Estimated by a model fitted to DFT

{"formula": "bixbyite indium oxide", "sg": "Ia3̄, cubic", "case": "Ni incorporated on the In sublattice next to C incorporated on the O sublattice", "xc": "estimated HSE06", "association energy (C_O•••• + Ni_In′ -> (C_O-Ni_In)•••, positive means attraction) [eV]": 2.73}
{"formula": "sapphire (alumina)", "case": "Li incorporated on the Al sublattice next to C incorporated on the O sublattice", "xc": "surrogate HSE06", "association energy (C_O′′ + Li_Al′′ -> (C_O-Li_Al)′′′′, positive means attraction) [eV]": -1.49}
{"formula": "beta-silicon nitride", "case": "vanadium at an interstitial site next to K at an interstitial site", "xc": "ML-estimated HSE06", "association energy (Fermi level at the valence band maximum, positive means attraction) [eV]": -0.97}
{"formula": "hexagonal boron nitride", "case": "Zn incorporated on the B sublattice next to a N-on-B antisite defect", "xc": "ML-predicted HSE06", "association energy (N_B× + Zn_B′ -> (N_B-Zn_B)′, positive means attraction) [eV]": 0.64}